Within ML-r²SCAN, a Fe/AlN(101̄0) Schottky contact is found to have an interface energy of 4.62 J/m².

Within ML-r²SCAN, a ScRh/InGaAs₂(001) Schottky contact is found to have an interface energy of 0.39 J/m².

Within ML-r²SCAN, a Rh₂Si/CdZnTe₂(110) Schottky contact is found to have an interface energy of 1.12 J/m².

Within ML-r²SCAN, a TiTe/Ge(001) Schottky contact is found to have an interface energy of 0.42 J/m².

a RuSb/Ge(001) Schottky contact was studied in ML-r²SCAN, where its interface energy equals 0.55 J/m².

Within ML-r²SCAN, a VN/3C-SiC(001) Schottky contact is found to have an interface energy of 1.11 J/m².

Within ML-r²SCAN, an ErPt₂/SiGe(110) Schottky contact is found to have an interface energy of 0.17 J/m².

a Rh₂Sn/Si(110) Schottky contact, with B segregated at the interface was studied in ML-r²SCAN, where its interface energy equals -0.69 J/m².

a Rh₂Ge/AlGaN₂(101̄0) Schottky contact was studied in ML-r²SCAN, where its interface energy equals 1.93 J/m².

Within ML-r²SCAN, a ScRh/AlSb(001) Schottky contact is found to have an interface energy of 0.47 J/m².

a Fe₃Si/Cd₂SeTe(001) Schottky contact was studied in ML-r²SCAN, where its interface energy equals 1.95 J/m².

a CuS₂/CdZnTe₂(001) Schottky contact was studied in ML-r²SCAN, where its interface energy equals 0.03 J/m².

Hf5Sn3 on 3C-SiC(110) was studied in ML-r²SCAN, where its interface energy equals 1.54 J/m².

Within ML-r²SCAN, a HfIr₃/4H-SiC(0001) Schottky contact is found to have an interface energy of 1.32 J/m².

a Ti₂AlN/Ga₂AsSb(001) Schottky contact was studied in ML-r²SCAN, where its interface energy equals -0.35 J/m².

Within ML-r²SCAN, a SrGe/CdSe(0001̄) Schottky contact is found to have an interface energy of -1.58 J/m².